Neural-network predictions for real and hypothetical materials

Sc4TcRh3 in I4/mmm / ML-r²SCAN / spectral extent of optical hyperbolicity 0.000 eV
PbGa5 in #65 / ML-r²SCAN / spectral extent of optical hyperbolicity 0.000 eV
Ti6C2O2N in C2/m / ML-r²SCAN / spectral extent of optical hyperbolicity 0.000 eV
V3Fe3Mn2 in Pmmm / ML-r²SCAN / spectral extent of optical hyperbolicity 0.000 eV
Nd2YMgO in #123 / ML-r2SCAN+rVV10 / spectral extent of optical hyperbolicity 0.000 eV
Hf3Ta3CoCu in #187 / ML-r²SCAN / spectral extent of optical hyperbolicity 0.000 eV
Sr3Y4CoP3Pd12 in #123 / ML-r²SCAN / spectral extent of optical hyperbolicity 0.000 eV
Sr4IrGe3 in #25 / ML-r²SCAN / spectral extent of optical hyperbolicity 0.079 eV
ScMn2Au4Zn in R-3m / ML-r²SCAN / spectral extent of optical hyperbolicity 0.000 eV
TaPd2Se4 in #58 / ML-r²SCAN / spectral extent of optical hyperbolicity 0.003 eV
WGaZn in #129 / ML-r²SCAN / spectral extent of optical hyperbolicity 0.019 eV
Ba2In2Sn in C2/m / ML-r²SCAN / spectral extent of optical hyperbolicity 0.035 eV
AuPt8Ga2 in C2/m / ML-r²SCAN / spectral extent of optical hyperbolicity 0.000 eV
YPd2Al5 in Immm / ML-r²SCAN / spectral extent of optical hyperbolicity 0.000 eV
Mg4Ir2InSi in #156 / ML-r²SCAN / spectral extent of optical hyperbolicity 0.009 eV
Sc3SiB4 in P-6m2 / ML-r²SCAN / spectral extent of optical hyperbolicity 0.000 eV
BaSc2Rh9 in R-3m / ML-r²SCAN / spectral extent of optical hyperbolicity 0.000 eV
Ni9Ge4Ti2 in I-42m / ML-r²SCAN / spectral extent of optical hyperbolicity 0.000 eV
Hf3PdAl12 in #123 / ML-r²SCAN / spectral extent of optical hyperbolicity 0.000 eV
Ba3Nb2AgAu5 in #71 / ML-r²SCAN / spectral extent of optical hyperbolicity 0.000 eV
Mo2Si in #189 / ML-r²SCAN / spectral extent of optical hyperbolicity 0.000 eV
Sr2B2Os2Pd in #115 / ML-r²SCAN / spectral extent of optical hyperbolicity 0.000 eV
Nb2CrFe3Rh2 in Pmmm / ML-r²SCAN / spectral extent of optical hyperbolicity 0.000 eV
Ge2WCo9 in #123 / ML-r²SCAN / spectral extent of optical hyperbolicity 0.000 eV
TeRh6Sb3As in P-6m2 / ML-r²SCAN / spectral extent of optical hyperbolicity 0.000 eV
Ca5Pb3 in P63/mcm / ML-r²SCAN / spectral extent of optical hyperbolicity 0.001 eV
Ba4Sr15Mg in #123 / ML-r²SCAN / spectral extent of optical hyperbolicity 0.000 eV
BaSrRh2Se2 in P-4m2 / ML-r²SCAN / spectral extent of optical hyperbolicity 0.317 eV
Ba2YAg3In4 in P-4m2 / ML-r2SCAN+rVV10 / spectral extent of optical hyperbolicity 0.000 eV
Fe2MnB6 in #191 / ML-r²SCAN / spectral extent of optical hyperbolicity 0.000 eV
YTi2CSb in #123 / ML-r²SCAN / spectral extent of optical hyperbolicity 0.000 eV
CaCu2Pd9Se4 in #11 / ML-r²SCAN / spectral extent of optical hyperbolicity 0.000 eV